Machine-learning estimates, not calculations

crystal & space group & system & method & remark & result \\
\hline
SiC & P63mc & -1 state of Cr_Si with a neighbouring V_Si, 4H & ML-predicted r2SCAN & - & migration barrier 4.01 eV \\
monoclinic ZrO2 & P21/c & Ti substituting for Zr and the C-on-Zr substitution side by side & surrogate HSE06 & - & complex binding energy with E_F at the host's own trapped hole's level 0.3 eV \\
HfO2 & P21/c & B_i^-1, monoclinic & estimated r2SCAN & - & rate-limiting migration barrier 1.76 eV \\
Hf0.5Zr0.5O2 in hafnia's polar orthorhombic form, with Hf and Zr in alternate (001) planes & - & Sc at a site normally held by Hf in the first coordination shell of Y on the Hf sublattice & surrogate HSE06 & shallow levels aren't counted & energy of the +2/+1 transition above the valence band top 0.42 eV \\
α-Al2O3 & R-3c & vacancy of Al next to interstitial O & ML-estimated HSE06 & shallow levels aren't counted & (+3/+2) level measured from the valence band maximum 0.22 eV \\